# Predictions of a model fitted to DFT (not calculations)

According to ML-r2SCAN, KCd(BrO$_2$)$_3$ (space group R3) has a maximum longitudinal piezoelectric strain coefficient of 23.0 pC/N. According to ML-r2SCAN, HfZrAl4 (space group F-43m) (remark: probably metallic, and in good metals electrons carry most of the heat) has a minimum lattice thermal conductivity of 1.25 W m-1 K-1. According to ML-r2SCAN, Nb$_7$CoTe$_{17}$Rh$_{42}$ (space group I4mm) has an interband imaginary permittivity ε″ at 2 eV of 28.7. At the ML-r2SCAN level, ZnCN2 (space group R-3m) shows an ionic permittivity of 12.8. According to ML-r2SCAN, Y$_2$Co$_5$Ga$_2$Bi (space group P4/mbm) has a ħω_p (intraband, unscreened) of 2.20 eV. At the ML-r2SCAN level, Sc$_{10}$ZnIn$_8$Sn$_3$ (space group Pbam) shows a reflectance (λ = 650 nm) of 53.8 %. At the ML-r2SCAN+rVV10 with HSE06 band edges level, I4/mcm W5Si3(101) on Pnma YAlO3(110) (remark: this method failed a lab check) shows a p-type SBH of 4.33 eV. According to ML-HSE06 with spin–orbit coupling, the Al$_{0.375}$Ga$_{0.625}$As$_{0.875}$P$_{0.125}$/In$_x$Ga$_{1-x}$P (x = 0.5) heterojunction, strained to AlP$_{0.5625}$Sb$_{0.4375}$ (001) has a predicted bandgap of In$_{0.5}$Ga$_{0.5}$P of 1.67 eV. According to ML-r2SCAN+rVV10, C$_{10}$H$_{12}$MgN$_4$O$_4$ (space group P$\bar{1}$) has an equivalent Debye temperature for the first phonon frequency moment of 2101 K. According to ML-HSE06, MgGaAlO$_4$ (space group Imma) has an electronic dipole polarizability of 6.8 Å³ per formula unit. At the ML-r2SCAN level, La$_3$In$_2$Pd$_8$Ru$_8$O$_3$ (space group R$\bar{3}$m) shows an interband imaginary permittivity ε″ at 1.25 eV of 34.1. According to ML-r2SCAN+rVV10, Lu$_4$Zr$_3$O$_{12}$ (space group P$\bar{1}$) has a hole DOS mass m$_{dh}$ of 9.1 mₑ. According to ML-r2SCAN, Ti3ZnIn12 (space group P4/mmm) has a volume per atom of 21.8 Å³/atom. According to ML-r2SCAN+U, HoRuO3 (space group Pnma) has a vibrational energy at 0 K of 62.8 meV/atom. According to ML-r2SCAN, Li2TeF6 (space group P-31m) has a vibrational Helmholtz energy A$_{vib}$ at 200 K of 34.3 meV/atom. At the ML-r2SCAN level, In6AuTe (space group Fm-3m) shows a ħω_p (intraband, unscreened) of 5.81 eV. According to ML-r2SCAN, CeY$_3$Ga$_4$ (space group P4/mmm) has a reflectance (λ = 450 nm) of 60.3 %. According to ML-r2SCAN, Y$_8$C$_3$OZn$_4$ (space group P2$_1$/m) has a bulk-to-shear modulus ratio of 1.90. At the ML-r2SCAN level, Li$_4$CaMn$_5$Sb$_7$ (space group P4/mmm) shows a width of the energy range where the principal components of Re ε differ in sign of 0.052 eV. At the ML-r2SCAN level, MnMg$_3$Ge$_2$ (space group Pnma) shows a saturation magnetization of 0.002 T. At the ML-r2SCAN level, MgRh$_6$Sn (space group P$\bar{6}$m2) shows a position of the lowest plasmon resonance of 18.2 eV. At the ML-r2SCAN level, BOCl (space group P4/nmm) shows an electron Fröhlich coupling constant of 1.59. According to ML-r2SCAN, Pd$_2$MgRh$_3$Al$_4$ (space group P2$_1$/m) has a bulk-to-shear modulus ratio of 2.35. At the ML-HSE06 with spin–orbit coupling level, the GaSb/InAs$_{1-x}$P$_x$ (x = 0.375) heterojunction, strained to InP (001) shows a predicted bandgap of InAs$_{0.625}$P$_{0.375}$ of 0.70 eV. At the ML-r2SCAN level, Ba3HoGa2Ag3Te3S6 (space group Cm) (at 300 K) shows a heat-capacity-weighted anharmonic phonon linewidth as a percentage of frequency of 5.33. At the ML-r2SCAN level, Ca6Sm6FeSn4W (space group P4mm) shows a reflectance (λ = 633 nm) of 48.4 %. At the ML-r2SCAN+rVV10 and r2SCAN level, Mo$_2$Se$_3$O (space group P3m1) shows a max. energy harvesting FoM of 0.77 GPa. According to ML-r2SCAN, a neutral S vacancy in Sn2RuPt4Au2S16 (space group Pm) (S-rich) has a change in total magnetic moment of 0.00 μ_B. At the ML-r2SCAN+rVV10 level, the Co$_2$Si(101) [Pnma]/V$_2$C(010) [Pbcn] interface shows a d$_{min}$ (film–substrate) of 1.84 angstrom. At the ML-r2SCAN level, niobium gallium carbide (Nb$_2$GaC) (space group P6$_3$/mmc) shows an isochoric specific heat capacity (298 K) of 0.307 J/(g K). According to ML-r2SCAN, TlAg$_2$AsSe$_4$ (space group P$\bar{1}$) has an electron effective mass along [001] of 0.49 mₑ. At the ML-r2SCAN+rVV10 level, YInC$_2$ (space group P6$_3$/mmc) shows a cohesive energy of 5.92 eV/atom.